Formula; Functional; Remark; Result
InOCl (2L); ML-r²SCAN+rVV10; this method failed a lab check; interlayer separation energy 0.21 J/m²
a-Si34As20Se46 (at.%); ML-r²SCAN+rVV10; a learned potential made the glass; mass density (ρ) 3.5 g/cm^3